SrHfO3–K0.5Ag0.5Nb0.25Sb0.75O3 heterointerface grown on NdGaO3(001) by an ML model of a dielectric-dependent hybrid + SOC (remark: this method failed a lab check) → valence band offset of SrHfO3 with respect to K0.5Ag0.5Nb0.25Sb0.75O3 -0.46 eV
LuBiO3 (C2/c), N on O's site, in the growth that favours it most by ML-r2SCAN with HSE06 band edges (remark: further charges may be stable) → formation energy (EF = Eg/2) 3.43 eV
ReNiOsC6 (Amm2) by ML-DFT-r2SCAN → rigidity modulus 196 GPa
AuIn3 (C2/m), (001)-oriented surface by ML-DFT-r2SCAN → WF 4.07 eV
Fr2SeCl4 (I4/mmm) by ML-r2SCAN+rVV10 (remark: without LO-TO splitting) → highest-frequency Γ mode without LO–TO splitting 279 1/cm
Hf (P6_3/mmc), copper dissolved at low concentration by ML-DFT-r2SCAN → E_sol relative to the pure solute element 0.66 eV
Zr2Ga on a β-Ga2O3 (001) substrate by ML-DFT-r2SCAN → interface energy -2.35 J/m2
In0.1875Al0.8125P/AlAs on GaAs(110) by ML-HSE06 + SOC (remark: this method failed a lab check) → conduction band offset of AlAs with respect to In0.1875Al0.8125P 0.14 eV
CoCl3 in bilayer form by ML-r2SCAN+rVV10 (remark: this method failed a lab check) → W_sep 0.208 J/m2
ordered Sr0.4Ca0.6MgSn (P2_1/c) by ML-DFT-r2SCAN → plasma frequency 0.77 eV
ordered HfZr0.5Ti0.5N (P-3m1) by ML-r2SCAN, quasi-harmonic to first order → average linear CTE at 300 K (r2SCAN) 6.3 ppm/°C
Ti3PdS (P6_3/m) by ML-DFT-r2SCAN → plasma frequency 2.37 eV
Sr3HfO5 (P4/nmm), (201)-oriented surface by ML-DFT-r2SCAN → surface energy σ 0.94 J/m2
monolayer ZrS2 on Ag(111) by ML-r2SCAN+rVV10 with HSE06 band edges (remark: this method failed a lab check) → n-type Schottky barrier 0.29 eV
GaAs1−xSbx (x = 0.125)–AlP heterointerface grown on In0.5Al0.5As(001) by ML-HSE06 + SOC (remark: this method failed a lab check) → conduction band offset of AlP with respect to GaAs0.875Sb0.125 0.01 eV
R-3m PtCoO2(0001) on R-3c Ba3W2O9(11-20) by ML-r2SCAN+rVV10 with HSE06 band edges (remark: this method failed a lab check) → n-type Schottky barrier 1.36 eV
LaGaxSc1−xO3 (x = 0.25)–LaxBi1−xScO3 (x = 0.5) heterointerface grown on KNb0.5Sb0.5O3(001) by an ML model of a dielectric-dependent hybrid + SOC (remark: this method failed a lab check) → conduction band offset of La0.5Bi0.5ScO3 with respect to LaGa0.25Sc0.75O3 -1.72 eV
Tl2PbUSe4 (P2/m), (100)-oriented surface by ML-r2SCAN+rVV10 → surface energy σ 0.35 J/m2
Na2SrZr3MnCS8 (P-1) by ML-r2SCAN and HSE06 → static k value 22.6
Au, tantalum dissolved at low concentration by ML-DFT-r2SCAN → E_sol relative to the pure solute element 0.41 eV
Cs4GeBr6 (R-3c) by ML-r2SCAN and r2SCAN+rVV10 → static k value 7.9
amorphous LaYO3 on monolayer MoTe2 by ML-r2SCAN with hybrid band edges (remark: a learned potential made the glass; this method failed a lab check) → conduction-band offset ΔEc (barrier for electrons) 3.08 eV
interface between Pt3Ta and a-HfSiO4 by ML-DFT-r2SCAN (remark: a learned potential made the glass) → W_sep (unrelaxed) 1.09 J/m2
Pb2TiPoS6 (C2/m) by ML-DFT-HSE06 (remark: without LO-TO splitting) → highest-frequency Γ mode without LO–TO splitting 362 1/cm
Y5Bi5Se12 (P4/m), (201) surface by ML-DFT-r2SCAN → surface energy σ 0.36 J/m2
CsMo3Se3 (P6_3/m) by ML-r2SCAN+rVV10 → predicted energy gap 0.00 eV
C12H11IP2O (P-1) by ML-r2SCAN+rVV10 → hole eff. mass 6.9 m₀
NbNiTe2 (Pnma), neutral Nb vacancy, Nb-rich by ML-DFT-r2SCAN → defect formation energy 2.28 eV
InHf3F15 (R-3c), (10-14)-oriented surface by ML-DFT-r2SCAN → surface energy σ 0.73 J/m2
SrCaMgTe2S (R-3m), (10-14)-oriented surface, from the bulk band edges by ML-r2SCAN+rVV10 → VBM depth below vacuum 4.70 eV
amorphous Zr37Hf37Al26 oxynitride with 28% N by ML-r2SCAN+rVV10 (remark: a learned potential made the glass) → ΔE_form -2.98 eV/atom
C15 MgCu2 (110) on top of cubic CaS (100) by ML-r2SCAN+rVV10 with HSE06 band edges (remark: this method failed a lab check) → n-type Schottky barrier 0.73 eV